Machine-learning estimates, not calculations

{"formula": "P4/mmm TiAl(001) on P2/c GdTaO4(001)", "xc": "ML-r2SCAN+rVV10", "remark": "this method failed a lab check: work of separation", "work of separation per unit area [J/m^2]": 2.42}
{"formula": "TaN(10-10) (P-62m) on a hexagonal Re(10-11) substrate", "xc": "ML-r2SCAN+rVV10", "work of separation per unit area [J/m^2]": 4.69}
{"formula": "Cu(111) on RhSi(110) (FeSi structure)", "xc": "ML-r2SCAN+rVV10", "remark": "this method has passed no lab check, and failed one on pairs that react", "interface separation energy [J/m^2]": 3.09}
{"formula": "hexagonal Ru(10-10) on a fcc Ag(100) substrate", "xc": "ML-r2SCAN+rVV10", "work of separation per unit area [J/m^2]": 2.97}
{"formula": "trigonal CaMg2As2(0001) on a cubic GeTe(111) substrate", "xc": "ML-r2SCAN+rVV10", "work of separation per unit area [J/m^2]": 0.74}
{"formula": "cubic Pd3Sn(111) on a cubic LaCd(111) substrate", "xc": "ML-r2SCAN+rVV10", "work of separation per unit area [J/m^2]": 2.6}
{"formula": "fcc Cu(111) on a trigonal TiSe2(0001) substrate", "xc": "ML-r2SCAN+rVV10", "work of separation per unit area [J/m^2]": 1.31}
{"formula": "fcc Pb(111) on a fluorite-type PrH2(111) substrate", "xc": "ML-r2SCAN+rVV10", "work of separation per unit area [J/m^2]": 0.99}
{"formula": "tetragonal CdZnTe2(100) [zincblende (110)] on a cubic C(100) substrate", "xc": "ML-r2SCAN+rVV10", "work of separation per unit area [J/m^2]": 2.82}
{"formula": "cubic LuS(100) on a monoclinic La2Si2O7(011) substrate", "xc": "ML-r2SCAN+rVV10", "remark": "this method failed a lab check: work of separation", "work of separation per unit area [J/m^2]": 1.2}
{"formula": "P4/mmm MnIr(112) on Pm-3m Fe4N(111)", "xc": "ML-r2SCAN+rVV10", "work of separation per unit area [J/m^2]": 4.36}
{"formula": "Rh(001) on Ta2O5(111) (B-type pentoxide structure)", "xc": "ML-r2SCAN+rVV10", "remark": "this method failed a lab check: a work of adhesion's change between two substrates", "interface separation energy [J/m^2]": 1.4}
{"formula": "P4/mbm Nb3Si2(110) on Pm-3m ThTe(110)", "xc": "ML-r2SCAN+rVV10", "work of separation per unit area [J/m^2]": 2.59}
{"formula": "tetragonal Sn(100) on a cubic CdF2(111) substrate", "xc": "ML-r2SCAN+rVV10", "remark": "this method failed a lab check: work of separation", "work of separation per unit area [J/m^2]": 0.46}
{"formula": "Pnnm PtGe2(010) on P63/mmc InSe(0001)", "xc": "ML-r2SCAN+rVV10", "remark": "this method failed a lab check: work of separation", "work of separation per unit area [J/m^2]": 0.3}
{"formula": "rhombohedral LaCuO3(01-12) on an orthorhombic CaMnO3(010) substrate", "xc": "ML-r2SCAN+rVV10", "remark": "this method failed a lab check: work of separation", "work of separation per unit area [J/m^2]": 3.74}
{"formula": "fcc Cu(100) on a rock-salt KF(100) substrate", "xc": "ML-r2SCAN+rVV10", "remark": "this method failed a lab check: work of separation", "work of separation per unit area [J/m^2]": 0.32}
{"formula": "hexagonal LaCu2(0001) on a rhombohedral NaHF2(01-12) substrate", "xc": "ML-r2SCAN+rVV10", "remark": "this method failed a lab check: work of separation", "work of separation per unit area [J/m^2]": 0.34}
{"formula": "hexagonal Zr(10-11) on a perovskite Ti3AlC(100) substrate", "xc": "ML-r2SCAN+rVV10", "work of separation per unit area [J/m^2]": 3.66}
{"formula": "trigonal Ti2O(0001) on a cubic LiCl(100) substrate", "xc": "ML-r2SCAN+rVV10", "remark": "this method failed a lab check: work of separation", "work of separation per unit area [J/m^2]": 0.78}
{"formula": "cubic SrHg(111) on an orthorhombic LaInO3(110) substrate", "xc": "ML-r2SCAN+rVV10", "remark": "this method failed a lab check: work of separation", "work of separation per unit area [J/m^2]": 1.61}
{"formula": "orthorhombic Ta3S2(010) on a bcc Ta(100) substrate", "xc": "ML-r2SCAN+rVV10", "work of separation per unit area [J/m^2]": 2.21}
{"formula": "cubic ErSb(100) on an orthorhombic PtGe2(101) substrate", "xc": "ML-r2SCAN+rVV10", "work of separation per unit area [J/m^2]": 1.43}
{"formula": "fluorite-type PrH2(110) on a trigonal MgBe2N2(10-11) substrate", "xc": "ML-r2SCAN+rVV10", "remark": "this method failed a lab check: work of separation", "work of separation per unit area [J/m^2]": 0.82}